These calculated values have been blurred a little, so none is exact

approximate HSE06 gives an extra N atom between lattice sites directly beside P at a site normally held by N in wurtzite GaN a transition level above valence band (+1/0) of 1.51 eV.